Neural-network predictions for known or invented materials.

[ML-r²SCAN] Mn2WGa (P-3m1): maximum spin moment within an atomic sphere = 3.27 μB
[ML-r²SCAN] Hf5FeAg6Pt4Rh (P4/mmm): maximum spin moment within an atomic sphere = 2.44 μB